Estimates, from a fitted model

For each compound: ML-estimated low-frequency dielectric constant; ML-estimated total thermal conductivity [W/m·K]; ML-estimated band gap energy [electron volts]
Ru0.51Co0.49O2 | 21, 12.6, 0.09
Nd2MnCuO6 | 21, 2.57, 1.11
ordered YBr1.5Cl1.5 | 6.5, 1.70, 5.54
Ti0.25Zr0.25Hf0.25Sn0.25O1.8Te0.2 | 34, 2.12, 1.49
Ba2YNb0.96Ta0.04Ce0.016O6.032 | 43, 3.08, 3.81
NaMgVO4 | 8, 3.53, 3.49
Na2B3VO8 | 7.0, 2.77, 2.78
MgTa2PtO8 | 18, 3.86, 2.72
Bi0.3Y0.7PO4 | 13, 2.30, 4.74
Li3TaB0.0572Y0.0018O4.089 | 15, 2.17, 4.90
Mg0.6Zn0.4O | 13, 6.8, 5.32
CdGa2Br8 | 5.8, 0.66, 4.16
RbMgVO4 (space group Cmcm) | 7.2, 2.15, 3.54
Li2CdAs2O7 | 8, 2.93, 4.47
Sr2CuSi2O7 | 7.9, 3.29, 3.25
CeH2As2O6 | 8, 2.15, 3.08
barium sodium niobate | 65, 1.40, 3.45
Sr2HoTa0.94Nb0.06Ce0.018O6.04 | 25, 2.43, 4.35
orthorhombic CoZrS3 (space group Pbam, orthorhombic) | 21, 3.02, 0.73
monoclinic Ca4LaGa3O10 (space group Cm, monoclinic) | 14, 2.17, 4.95
cubic In0.03Ga0.97As (space group F-43m, cubic) | 13, 19.5, 1.36
KZnVH2O5 | 7.7, 1.51, 3.23
CaBF5 | 4.8, 3.12, 10.96
GeH6I4O3 | 5.8, 1.01, 2.75
Ca2ZnTe3 | 14, 1.12, 2.04
Mg3(FeO3)2 | 12, 9.5, 2.25
Sr2TmSbO6 | 16, 2.90, 4.11
CsNi2Ag4F9 | 7.7, 0.84, 3.48
CoSc2Se4 | 16, 2.17, 1.12
CuAsH5C4N2O4 (space group P21/c) | 4.7, 1.97, 2.83
Sm2Mo4S15 | 12, 1.39, 1.58
ErO6TaZr | 24, 2.63, 4.49